We used a machine-learned model to estimate what the named method would give for every value below; these are not calculations or measurements. Some random noise has been added.

The relaxed work of separation for a film of Cr(110) on anti-CdI2-type Ta2C(01-12) with 0.75 ML of N at the interface (remark: not checked against measurements), according to estimated r2SCAN, is 3.1 J/m².
If you need the complex binding energy (sum of the two neutral formation energies minus that of the neutral pair) for SiC (F-43m) containing W at a site normally held by Si and P occupying one C site as nearest neighbours, estimated HSE06 gives about 2.0 eV.
Our estimated r2SCAN estimate of the best-site segregation energy (interface minus semiconductor interior) for VIr3 on Ge(001) with interstitial W at the interface (remark: an idealized interface) is about -3.3 eV.
If you need the separation energy per unit area (after relaxation, impurity kept on the side that minimizes the energy) for YOF(0001) (rhombohedral oxyfluoride structure) covered first with 4.0e14 C atoms per square centimetre and then with Pd(001) (remark: this method failed a lab check: a work of adhesion's change between two substrates), estimated r2SCAN+rVV10 gives 0.6 J/m².
We consider Si (Fd-3m) containing interstitial Au attached to a single Sb3V defect, for which the estimated HSE06 sequential binding energy (energy with which the preformed neutral cluster holds one further neutral interstitial) is 3.0 eV.
The estimated r2SCAN+rVV10 data give the relaxed work of separation for Au(001) on rock salt-type VN(110) with B at a coverage of 0.83 ML trapped beneath the film (remark: this method has passed no lab check, and failed one on pairs that react) as 2.7 J/m2.
The table lists the estimated r2SCAN interfacial dopant segregation energy for Be at a site normally held by Si located at the Si(110)/Nb3Ga2 boundary (remark: an idealized interface) as -1.3 eV.
Estimated HSE06 puts the pairwise binding energy for the 1NN complex of the Cu_Sn substitutional defect with P occupying one Sn site in SnO (P4/nmm) (remark: all defects neutral) at 0.52 eV.
For the interface segregation energy (lowest-energy interface site minus semiconductor bulk site) for Se at a site normally held by Si in the interfacial region of Hf2Ga3/Si(110) (remark: an idealized interface), the estimated r2SCAN value is about -3.25 eV.
For the first-neighbour pair formed by Te at a site normally held by S and interstitial Mo in bulk 2H-WS2 (remark: all defects neutral), estimated HSE06 gives the defect-pair binding energy as 1.98 eV.
According to estimated r2SCAN, the impurity-modified work of separation for MgO(110) (rock salt structure) covered first with 13.4 atoms/nm² of C and then with Pb(111) (remark: not checked against measurements) equals about 0.8 J/m².
Note that the estimated HSE06 pairing energy (isolated neutral defects minus neutral pair, positive if bound) for substitutional B on the Zn site paired with one Si atom in place of a host Zn atom at nearest-neighbour distance in wurtzite ZnO is 0.6 eV.
When the Co interstitial added to a cluster of one Sb substituted next to a vacancy in Ge is treated with estimated HSE06, the trapping energy (energy released when the neutral cluster binds one more neutral interstitial) is 3.5 eV.
The estimated r2SCAN data give the film-substrate work of separation (including relaxation, with the impurity remaining on the surface where it is more stable) for a film of Na(110) on SnO(001) (litharge structure) with Al at an areal density of 7.8 nm^-2 at the interface (remark: not checked against measurements) as 0.2 J/m².
With estimated r2SCAN, the interface segregation energy (lowest-energy interface site minus semiconductor bulk site) for the Fe_i defect where amorphous Ta0.7Ga0.3O2.2 meets Si(001) (remark: an idealized interface; a learned potential made the glass) is about -0.2 eV.
For a complex of the Sb-on-Ge substitution and one Cu atom in an interstitial position at nearest-neighbour separation in Ge (Fd-3m), we find the estimated HSE06 pair binding strength (energy by which the neutral pair lies below its separate neutral constituents) to be 0.1 eV.
The defect binding energy (pair and separate parts all uncharged, positive means bound) obtained with estimated HSE06 for one P atom in place of a host C atom next to the S_i defect in 3C-SiC is 2.0 eV.
In estimated HSE06, the pair binding energy associated with an extra Hf atom between lattice sites directly beside the Na-on-Cu substitution in cuprite Cu2O (remark: all defects neutral) is about 1.1 eV.
